1. HfAgSe<sub>2</sub>F in P2<sub>1</sub>/m: ML-r²SCAN+rVV10 shifted to the HSE06 gap threshold energy for direct absorption of 10 per micrometer 2.64 eV
2. Bi<sub>2</sub>Mo<sub>2</sub>CoO<sub>10</sub> in C2/c: ML-r²SCAN+U shifted to the HSE06 gap threshold energy for direct absorption of 10 per micrometer 3.62 eV
3. Sn<sub>5</sub>P<sub>12</sub>S<sub>5</sub> in P2<sub>1</sub>: ML-r²SCAN+rVV10 shifted to the HSE06 gap threshold energy for direct absorption of 10 per micrometer 2.12 eV
4. lithium metagermanate in C2/c: ML-r²SCAN shifted to the HSE06 gap threshold energy for direct absorption of 10 per micrometer 6.74 eV
5. TaCrReO<sub>6</sub> in P4<sub>2</sub>nm: ML-r²SCAN+U shifted to the HSE06 gap threshold energy for direct absorption of 10 per micrometer 2.09 eV
6. Sn<sub>2</sub>SrBr<sub>6</sub> in R-3m: ML-r²SCAN shifted to the HSE06 gap + SOC threshold energy for direct absorption of 10 per micrometer 3.31 eV
7. Ra<sub>3</sub>SiBr<sub>2</sub> in Immm: ML-r²SCAN+rVV10 shifted to the HSE06 gap threshold energy for direct absorption of 10 per micrometer 1.10 eV
8. Fr3Ni2F7 in P-1: ML-r²SCAN+U shifted to the HSE06 gap threshold energy for direct absorption of 10 per micrometer 6.91 eV
9. ZrCu<sub>2</sub>OS<sub>2</sub> in C2/m: ML-r²SCAN shifted to the HSE06 gap threshold energy for direct absorption of 10 per micrometer 2.57 eV
10. ThCe<sub>8</sub>Ca<sub>9</sub>N<sub>18</sub> in P6<sub>3</sub>/mmc: ML-r²SCAN shifted to the HSE06 gap threshold energy for direct absorption of 10 per micrometer 2.63 eV
11. Ni<sub>3</sub>SiO<sub>5</sub> in R-3: ML-r²SCAN+U shifted to the HSE06 gap threshold energy for direct absorption of 10 per micrometer 5.09 eV
12. potassium selenide in P6<sub>3</sub>/mmc: ML-r²SCAN+rVV10 shifted to the HSE06 gap threshold energy for direct absorption of 10 per micrometer 3.68 eV